# Estimates from a network trained on simulations for possibly hypothetical materials (not simulated directly)

[ML-r2SCAN] monoclinic Ag7Zn3 (Pm): Drude plasma energy ħΩ_p = 7.8 eV
[ML-r²SCAN+U] β-Ni2P2O7: predicted energy band gap = 4.1 eV
[ML-r2SCAN] tetragonal Fe2CdO4 (I4_1/amd) (remark: without LO-TO splitting): highest phonon wavenumber at q = 0 (without LO–TO splitting) = 659 cm-1
[ML-r2SCAN] trigonal Ta10Ge6Si (P-31m), (10-10) face: vacuum work function = 4.7 eV
[ML-HSE06] monoclinic NaAlO2 (Cc): predicted energy band gap = 5.4 eV
[ML-r²SCAN+rVV10] tetragonal SrNi4P3 (P4/mmm), (111) face: γ_surf = 1.1 J/m2
[an ML model of a learned potential] (Ta2O5)0.299(Al2O3)0.276(SiO2)0.425 glass: ρ_mass = 4.4 g/cc
[ML-r²SCAN+rVV10 with HSE06 band edges] rhombohedral Cd2TeSe (R3m), manganese incorporated on the cadmium sublattice (Mn_Cd), under the most favorable growth conditions for the defect (remark: further charges may be stable): defect formation energy at mid-gap = 0.0 eV